Predictions of a model fitted to DFT for possibly hypothetical materials:

Sn (I41/amd), dilute Ge solute
functional: ML-r²SCAN
solution energy E$_{sol}$ (elemental solute reference): 0.47 eV

elemental tantalum (Ta) (Im$\bar{3}$m, no. 229), single titanium impurity atom
functional: ML-r²SCAN
solution energy E$_{sol}$ (elemental solute reference): 0.30 eV

Co (Pm-3n), dilute Te solute
functional: ML-r²SCAN
solution energy E$_{sol}$ (elemental solute reference): 1.18 eV

ω-hafnium metal, single nickel impurity atom
functional: ML-r²SCAN
solution energy E$_{sol}$ (elemental solute reference): 0.65 eV